Estimated by a model fitted to DFT

{"formula": "C", "sg": "Fd-3m", "case": "Ni on C's site next to S on C's site", "xc": "ML-predicted HSE06", "pair binding energy (Ni_{C}^{0} + S_{C}^{+} → (Ni_{C}-S_{C})^{+}, positive = bound) [eV]": 3.24}
{"formula": "GaP (gallium phosphide)", "case": "Ge–Cr complex (Ge_{Ga}–Cr_{i})", "xc": "ML-estimated HSE06", "pair binding energy (neutral pair from neutral constituents, positive = bound) [eV]": 0.56}
{"formula": "Si (silicon)", "case": "Ag–Mn complex (Ag_{Si}–Mn_{i})", "xc": "ML-predicted HSE06", "pair binding energy (Ag_{Si}^{-} + Mn_{i}^{+} → (Ag_{Si}-Mn_{i})^{0}, positive = bound) [eV]": 1.86}
{"formula": "alpha-aluminum oxide", "case": "vacancy–Al complex (V_{O}–Al_{i})", "xc": "ML-predicted HSE06", "pair binding energy (p-type limit, EF = Ev, positive = bound) [eV]": -1.81}
{"formula": "Ge (germanium)", "case": "substitutional Zn adjacent to the vanadium interstitial", "xc": "surrogate HSE06", "pair binding energy (p-type limit, EF = Ev, positive = bound) [eV]": 1.49}
{"formula": "baddeleyite-type hafnia", "case": "P–Co complex (P_{Hf}–Co_{i})", "xc": "estimated HSE06", "pair binding energy (Fermi level at the host's own trapped hole's level, positive = bound) [eV]": 0.41}
{"formula": "4H-silicon carbide", "case": "Be–F complex (Be_{C}–F_{C})", "xc": "ML-estimated HSE06", "pair binding energy (neutral pair from neutral constituents, positive = bound) [eV]": 4.32}
{"formula": "AlN (aluminum nitride)", "case": "B–Cl complex (B_{Al}–Cl_{N})", "xc": "ML-predicted HSE06", "pair binding energy (B_{Al}^{0} + Cl_{N}^{0} + e⁻ → (B_{Al}-Cl_{N})^{-}, positive = bound) [eV]": 1.59}
{"formula": "tetragonal STO", "sg": "I4/mcm", "case": "Br–P complex (Br_{O}–P_{O})", "xc": "estimated HSE06", "pair binding energy (neutral pair from neutral constituents, positive = bound) [eV]": 1.54}
{"formula": "InP (indium phosphide)", "case": "Sn–N complex (Sn_{In}–N_{i})", "xc": "ML-estimated HSE06", "pair binding energy (Sn_{In}^{+} + N_{i}^{+} → (Sn_{In}-N_{i})^{2+}, positive = bound) [eV]": -0.22}
{"formula": "zinc-blende ZnS", "sg": "F-43m", "case": "F–Si complex (F_{S}–Si_{Zn})", "xc": "estimated HSE06", "pair binding energy (F_{S}^{+} + Si_{Zn}^{0} → (F_{S}-Si_{Zn})^{+}, positive = bound) [eV]": 1.61}
{"formula": "alpha-quartz SiO2", "sg": "P3221", "case": "Cu on Si's site next to F on O's site", "xc": "ML-estimated HSE06", "pair binding energy (Cu_{Si}^{3-} + F_{O}^{+} → (Cu_{Si}-F_{O})^{2-}, positive = bound) [eV]": 4.89}
{"formula": "rutile germania", "sg": "P42/mnm", "case": "Na–Y complex (Na_{Ge}–Y_{Ge})", "xc": "surrogate HSE06", "pair binding energy (Na_{Ge}^{+} + Y_{Ge}^{0} → (Na_{Ge}-Y_{Ge})^{+}, positive = bound) [eV]": 1.44}
{"formula": "bixbyite In2O3", "sg": "Ia-3", "case": "Al on In's site next to S on O's site", "xc": "ML-predicted HSE06", "pair binding energy (Al_{In}^{0} + S_{O}^{4+} → (Al_{In}-S_{O})^{4+}, positive = bound) [eV]": 1.15}
{"formula": "2H-tungsten diselenide", "sg": "P63/mmc", "case": "Lu–Cr complex (Lu_{W}–Cr_{i})", "xc": "ML-HSE06", "pair binding energy (p-type limit, EF = Ev, positive = bound) [eV]": 0.99}
{"formula": "MgO", "sg": "Fm-3m", "case": "Ag on Mg's site next to Nb on Mg's site", "xc": "ML-predicted HSE06", "pair binding energy (Ag_{Mg}^{-} + Nb_{Mg}^{2+} → (Ag_{Mg}-Nb_{Mg})^{+}, positive = bound) [eV]": 1.01}